Rough figures, taken from calculations and perturbed at random.

Density functional theory with approximate r2SCAN meta-GGA puts the energy relative to the main interface site (in place of Al, in the interior of Al0.5Ga0.5As) for Sn in place of Al or Ga at the interface of Al0.5Ga0.5As on GaAs(001) (1.56×10¹⁴ per cm²) at 0.09 eV.
[approximate r2SCAN meta-GGA] The energy relative to the main interface site (in place of Sb, in the interior of GaSb) for C substituting for Sb at the InAs/GaSb(001) heterointerface (areal density 1.33 × 10¹⁴ cm⁻²) is about 0.12 eV.
If approximate HSE06 hybrid DFT is used for Te substituting for N at the AlN/GaN(0001) heterointerface (areal density 2.85 × 10¹⁴ cm⁻²), the resulting energy relative to the main interface site (in place of N, in the fourth atomic layer of GaN) is about 0.0 eV.
Modelling S substituting for N at the Al0.25Ga0.75N/GaN(0001) heterointerface (areal density 2.85 × 10¹⁴ cm⁻²) with approximate HSE06 hybrid DFT, one finds that the energy relative to the main interface site (in place of N, in the interior of GaN) is about 0.04 eV.
With approximate r2SCAN meta-GGA, the energy relative to the main interface site (in place of Ge, in the interior of Ge) for C_Ge or C_Si at the Ge/Si(110) interface (areal density 1.59 × 10¹⁴ cm⁻²) is 0.2 eV.
Turning to the Si0.75Ge0.25/Si(001) heterostructure with an interfacial Ge or Si atom replaced by Mg (areal density 1.69 × 10¹⁴ cm⁻²) (remark: the alloy is an ordered stand-in), the approximate r2SCAN meta-GGA energy relative to the main interface site (in place of Si, in the third atomic layer of Si) amounts to about 0.2 eV.
We consider substitutional Zn on the Si site at the GaP/Si(001) interface (areal density 1.69 × 10¹⁴ cm⁻²), for which the approximate r2SCAN meta-GGA energy relative to the main interface site (in place of Si, in the seventh atomic layer of Si) is about 0.86 eV.
Our approximate HSE06 hybrid DFT estimate of the energy relative to the main interface site (in place of Ga, in the interior of GaN) for iron substituted for aluminum or gallium at the interface between Al0.25Ga0.75N and the GaN(0001) substrate (areal density 2.85 × 10¹⁴ cm⁻²) is about 0.0 eV.
The approximate HSE06 hybrid DFT functional places the energy relative to the main interface site (in place of In, in the third atomic layer of InP) for manganese substituted for aluminum or indium at the interface between In0.5Al0.5As and the InP(001) substrate (areal density 1.43 × 10¹⁴ cm⁻²) at about -0.01 eV.
Applied to substitutional Zn on the Ge site at the GaAs/Ge(001) interface (areal density 1.55 × 10¹⁴ cm⁻²), approximate r2SCAN meta-GGA gives the energy relative to the main interface site (in place of Ge, in the interior of Ge) as about 0.54 eV.
The approximate HSE06 hybrid DFT result for the energy relative to the main interface site (in place of Si, in the interior of Si) of As in place of Ge or Si at the interface of Si0.5Ge0.5 on Si(001) (1.69×10¹⁴ per cm²) (remark: the alloy is an ordered stand-in) is -0.01 eV.
Here the energy relative to the main interface site (in place of Al, in the interior of AlN) for boron substituted for aluminum or gallium at the interface between AlN and the GaN(0001) substrate (areal density 2.85 × 10¹⁴ cm⁻²) is given by approximate HSE06 hybrid DFT as about 0.11 eV.
As for Sc in place of Al or Ga at the interface of Al0.25Ga0.75N on GaN(0001) (2.85×10¹⁴ per cm²), the energy relative to the main interface site (in place of Ga, in the interior of GaN) with approximate HSE06 hybrid DFT comes out at about 0.0 eV.
[approximate r2SCAN meta-GGA] The energy relative to the main interface site (in place of Ga, in the third atomic layer of GaAs) for aluminum substituted for gallium or indium at the interface between In0.25Ga0.75As and the GaAs(001) substrate (areal density 1.56 × 10¹⁴ cm⁻²) is 0.1 eV.
In approximate r2SCAN meta-GGA, the energy relative to the main interface site (in place of As, in the interior of In0.5Ga0.5As) associated with sulfur substituted for arsenic or phosphorus at the interface between In0.5Ga0.5As and the InP(001) substrate (areal density 1.43 × 10¹⁴ cm⁻²) is about 0.12 eV.
If you need the energy relative to the main interface site (in place of Ga, in the second atomic layer of In0.25Ga0.75N) for manganese substituted for gallium or indium at the interface between In0.25Ga0.75N and the GaN(0001) substrate (areal density 2.85 × 10¹⁴ cm⁻²) (remark: a nearly equal site gives another shift), approximate r2SCAN meta-GGA gives about -0.01 eV.
